| Compound | Space group | Case | Method | Remark | Result |
|---|---|---|---|---|---|
| cubic Ti3Zn2O8 | - | neutral O vacancy, O-rich limit | ML-r2SCAN meta-GGA | - | E_f 5.2 eV |
| AlLiNa2H6 | P21/c | - | ML-DD-RSH-CAM with spin-orbit coupling | - | predicted VBM–CBM gap 5.4 eV |
| PdSr2 | C2/m | neutral Pd vacancy, Pd-rich limit | ML-r2SCAN meta-GGA | - | E_f 1.4 eV |
| BiZnCsAs | I4/mmm | - | ML-r2SCAN+rVV10 | - | ΔEf -0.3 eV atom⁻¹ |
| TiGaBiCaO6 | Pna21 | - | ML-r2SCAN meta-GGA | - | predicted VBM–CBM gap 3.2 eV |
| RuAl(110)–ML ZrNCl interface | - | - | ML-r2SCAN+rVV10 with HSE06 band edges | this method failed a lab check | barrier height ΦBn 0.2 eV |
| NaNS2O4F2 | P21/c | - | ML-r2SCAN meta-GGA | - | me* 0.7 mₑ |
| Tl2AgAl3F12 | R-3m | - | ML-r2SCAN meta-GGA | - | me* 1.5 mₑ |
| crystalline Hf3AlC4 gate on ZrO2, with 7 O/nm² at the interface | - | - | ML-r2SCAN meta-GGA | a learned potential made the glass; this method failed a lab check | eWF 3.8 eV |
| lanthanum oxyselenide (La2O2Se) | I4/mmm | (103)-oriented surface | ML-r2SCAN+rVV10 | - | VBM depth below vacuum 4.0 eV |
| YNiSr2O6 | P21/c | - | ML-HSE06 hybrid DFT | - | predicted VBM–CBM gap 1.7 eV |
| TaMgN2(110) surface | Ia-3d | - | ML-r2SCAN meta-GGA | - | E_surf 1.7 J m⁻² |
| GaSe2 | P1 | Se-site N | ML-HSE06 hybrid DFT | further charges may be stable | (0/−) CTL above the VBM 0.5 eV |
| β-Al0.5Ga1.5O3/β-Al0.5In0.5GaO3 on β-Al0.5Ga1.5O3(001) | - | - | an ML model of a dielectric-dependent hybrid + spin-orbit coupling | this method failed a lab check | valence band offset ΔEv (positive if lower in β-Al0.5In0.5GaO3) -0.3 eV |
| NbCs3Te4 | F-43m | - | ML-r2SCAN+rVV10 | - | ΔEf -1.0 eV atom⁻¹ |
| body-centered cubic molybdenum | - | dilute-limit I incorporation | ML-r2SCAN meta-GGA | - | enthalpy of dissolution of the solute from its elemental form 3.0 eV |